Neural-network predictions (not first-principles results):

Calculations on NbTiZn6 (Fm-3m) with ML-r²SCAN yield a bulk modulus K of 123 GPa. With ML-r²SCAN, we obtain for Pt2OsGe2 (P4/mbm) a bulk modulus K of 207 GPa. With ML-r²SCAN, we obtain for CuPd2Te4 (C2/m) a bulk modulus K of 73 GPa. With ML-r²SCAN, we obtain for Ce2ZrTi6S17 (Cm) a bulk modulus K of 41 GPa.